Estimated by a model fitted to DFT

| compound | functional | remark | result |
|---|---|---|---|
| Co₂AlSi₂(0001) on Na₂Te(111) | surrogate r²SCAN+rVV10 | this method failed a lab check: work of separation | ideal work of separation (W_sep) 0.49 J/m^2 |
| Fd-3m YNi2(100) on P4/nmm HfSiS(001) | surrogate r²SCAN+rVV10 | - | ideal work of separation (W_sep) 1.95 J/m^2 |
| TiAl₃(101) on Cd(0001) | surrogate r²SCAN+rVV10 | - | ideal work of separation (W_sep) 1.92 J/m^2 |
| ScAs(100) on Ta₂AlC(0001) | surrogate r²SCAN+rVV10 | - | ideal work of separation (W_sep) 3.23 J/m^2 |
| Bi₂Te₃(0001) on SnS₂(0001) | surrogate r²SCAN+rVV10 | - | ideal work of separation (W_sep) 0.22 J/m^2 |
| Co₂MnSi(110) on ErAs(100) | surrogate r²SCAN+rVV10 | - | ideal work of separation (W_sep) 2.08 J/m^2 |
| Ru(0001) on SnO(001) (litharge structure) | surrogate r²SCAN+rVV10 | this method failed a lab check: a work of adhesion's change between two substrates | separation work 1.85 J/m^2 |
| Fm-3m Al(100) on Fm-3m Na2O(111) | surrogate r²SCAN+rVV10 | this method failed a lab check: work of separation | ideal work of separation (W_sep) 0.41 J/m^2 |
| TiRu(100) on Ir₃Ge₇(100) | surrogate r²SCAN+rVV10 | - | ideal work of separation (W_sep) 4.09 J/m^2 |
| HfB₂(101̄1) on CaBr₂(110) | surrogate r²SCAN+rVV10 | this method failed a lab check: work of separation | ideal work of separation (W_sep) 0.45 J/m^2 |
| TiSi(001) on SrZrN₂(101̄4) | surrogate r²SCAN+rVV10 | this method failed a lab check: work of separation | ideal work of separation (W_sep) 1.91 J/m^2 |
| Te(101̄0) on Sr₂NI(101̄4) | surrogate r²SCAN+rVV10 | - | ideal work of separation (W_sep) 0.59 J/m^2 |
| P42/mnm FeGa3(001) on Fm-3m KF(100) | surrogate r²SCAN+rVV10 | - | ideal work of separation (W_sep) 0.42 J/m^2 |
| ThTe(100) on Co₂Si(001) | surrogate r²SCAN+rVV10 | - | ideal work of separation (W_sep) 4.29 J/m^2 |
| Pm-3m TmAu(110) on P3221 SiO2(01-11) | surrogate r²SCAN+rVV10 | this method failed a lab check: work of separation | ideal work of separation (W_sep) 2.32 J/m^2 |
| Rh(111)/MgO(001) (rock salt type) | surrogate r²SCAN+rVV10 | this method failed a lab check: a work of adhesion's change between two substrates | separation work 1.07 J/m^2 |
| I41md NbP(101) on P-4m2 AlInP2(100) [zincblende (110)] | surrogate r²SCAN+rVV10 | this method failed a lab check: work of separation | ideal work of separation (W_sep) 1.7 J/m^2 |
| Pm(0001) on MoSe₂(0001) | surrogate r²SCAN+rVV10 | this method failed a lab check: work of separation | ideal work of separation (W_sep) 1.39 J/m^2 |
| HfTe₅(010) on Co₂MnSi(111) | surrogate r²SCAN+rVV10 | - | ideal work of separation (W_sep) 1.9 J/m^2 |
| WSi₂(001) on TaNi₂(001) | surrogate r²SCAN+rVV10 | - | ideal work of separation (W_sep) 4.95 J/m^2 |
| Zr₃O(101̄1) on ScPd₃(100) | surrogate r²SCAN+rVV10 | - | ideal work of separation (W_sep) 3.85 J/m^2 |
| ZrTe₂(0001) on Na₂Se(111) | surrogate r²SCAN+rVV10 | this method failed a lab check: work of separation | ideal work of separation (W_sep) 0.26 J/m^2 |
| TaN(101̄0) [P6̄2m] on AuSn₄(001) | surrogate r²SCAN+rVV10 | - | ideal work of separation (W_sep) 2.3 J/m^2 |
| Au(111) on Ga₂Te₅(121) | surrogate r²SCAN+rVV10 | this method failed a lab check: work of separation | ideal work of separation (W_sep) 0.98 J/m^2 |
| ZrN(100) on Ba₂Nb₅O₉(001) | surrogate r²SCAN+rVV10 | - | ideal work of separation (W_sep) 1.54 J/m^2 |
| Cs₂S₃(010) on SiS₂(010) | surrogate r²SCAN+rVV10 | - | ideal work of separation (W_sep) 0.18 J/m^2 |
| Cu₃Ge(001) on Co₂MnGe(111) | surrogate r²SCAN+rVV10 | - | ideal work of separation (W_sep) 3.53 J/m^2 |
| CaO(100) on NaBr(110) | surrogate r²SCAN+rVV10 | - | ideal work of separation (W_sep) 0.39 J/m^2 |
| LiZnN(110) on trigonal SiO₂(011̄1) | surrogate r²SCAN+rVV10 | - | ideal work of separation (W_sep) 2.08 J/m^2 |
| Pb(001)/Ti₂N(101) (anti-rutile type) | surrogate r²SCAN+rVV10 | this method has passed no lab check, and failed one on pairs that react | separation work 1.83 J/m^2 |
| IrGe(011) on Nb₂GaC(0001) | surrogate r²SCAN+rVV10 | - | ideal work of separation (W_sep) 4.24 J/m^2 |
| CoAl(100) on HfW₂(111) | surrogate r²SCAN+rVV10 | - | ideal work of separation (W_sep) 5.92 J/m^2 |